Estimates for ideal, clean interfaces

D8m V5Si3(110) on a cubic ZnSe(110) substrate | estimated r2SCAN+rVV10 (remark: this method failed a lab check: work of separation) | work of separation: 2.15 J/m²